Estimates, from a fitted model

Columns: ML-estimated bandgap [eV]; ML-estimated Debye temperature Θ_D [K]; ML-estimated volume per atom [Å³ per atom]
CdCr1.9Ti0.1O4 = 2.6, 456, 11.36
KSe (dipotassium diselenide) = 1.7, 188, 35.3
Fe2.28Zn0.57Al0.05O4 (Fd-3m, #227) = 2.0, 556, 10.51
In5CsS6 = 2.3, 194, 26.8
KP5S8 = 2.7, 212, 23.8
ZnRbN (F-43m, #216) = 1.2, 280, 19.12
Rh0.1Ru0.9S1.96 = 1.3, 528, 14.75
Al5CuSe7 = 2.8, 270, 23.4